At the ML-r²SCAN level, BaCaNi10 (Pmmm) shows an imaginary dielectric function ε2 (interband only) at 1.5 eV of 27.
According to ML-r²SCAN, tetragonal SrAl2AuZn (I4mm, #107) has an imaginary dielectric function ε2 (interband only) at 1.5 eV of 22.
At the ML-r²SCAN level, orthorhombic Sr6MgCuAgAu (Cmcm, #63) shows an imaginary dielectric function ε2 (interband only) at 1.5 eV of 13.
At the ML-r²SCAN level, YMgNiPd (F-43m) shows an imaginary dielectric function ε2 (interband only) at 1.5 eV of 11.
According to ML-r²SCAN+rVV10, NiTeSe4 (C2/m) has an imaginary dielectric function ε2 (interband only) at 1.5 eV of 23.
According to ML-r²SCAN+rVV10, orthorhombic Ca7SnPtRh2 (Amm2, #38) has an imaginary dielectric function ε2 (interband only) at 1.5 eV of 19.
At the ML-r²SCAN level, monoclinic Ni2Ge2Ga (C2/m, #12) shows an imaginary dielectric function ε2 (interband only) at 1.5 eV of 28.
According to ML-r²SCAN, monoclinic ZrTaV2H8Ru2 (P21/m, #11) has an imaginary dielectric function ε2 (interband only) at 1.5 eV of 26.